amorphous As84Ta12Ti4 oxide by an ML model of a learned potential → density 4.08 g/cm³
AlP(100) [F-43m] covered by YSi(111) [Cmcm] by ML-r²SCAN+rVV10 (remark: this method failed a lab check) → work of separation 1.92 J/m²
Ca<sub>12</sub>Sb<sub>7</sub>WSe<sub>8</sub>O<sub>24</sub> in P1 by ML-DFT (r2SCAN) → predicted band gap 0.58 eV
amorphous Si89P7La4 oxide by ML-r²SCAN+rVV10 (remark: a learned potential made the glass) → formation energy -2.95 eV/atom